Estimates, from a fitted model

For each compound: ML-estimated band gap energy [eV]; ML-estimated highest phonon frequency ω_max [wavenumbers]; ML-estimated average volume per atom [Å³]
K0.12Ag2.88MoO4F is 3.11 850 14.67
AlBiTe0.3O0.7Cl4 is 2.68 760 27.9
EuCu2Te4Ge (Ama2) is 1.08 220 27.8
KAg2PS3.94Se0.06 is 2.88 540 22.7
Cs3.96Rb0.04BiAs3Se7 is 1.10 280 34.7
Sb2O2Se is 1.48 480 18.18
Fe0.85Sr0.15Se2 is 0.67 290 20.6
Cs3In1.9Sb0.1Br9 is 3.05 220 36.2